Estimated by a model fitted to DFT

1. Hf3Si2(100) (P4/mbm) on top of Pd2B(101) (Pnnm): ML-estimated r2SCAN+rVV10 interfacial work of separation 3.76 J m-2
2. YMg(100) (Pm-3m) on top of PrMg(110) (Pm-3m): ML-estimated r2SCAN+rVV10 interfacial work of separation 1.72 J m-2